Machine-learning estimates for known or invented materials (not calculations).

Within ML-r2SCAN meta-GGA, the (321) surface of SrGd2Se4 (space group I-42d) is found to have a surface energy γ of 0.66 J m-2. A (10-11)-oriented surface of Ga<sub>36</sub>InHf<sub>9</sub>Sc<sub>8</sub> (space group R-3m) was studied in ML-r2SCAN meta-GGA, where its surface energy γ equals 1.20 J m-2.